FeP4 (space group P2_1/c), at a temperature of 300 K by ML-r2SCAN -> 4ph percentage of the scattering rate of heat-carrying modes 2.78
Cs2SnF5 (space group P4/mmm), at 300 K by ML-r2SCAN+U -> 4ph percentage of the scattering rate of heat-carrying modes 24.0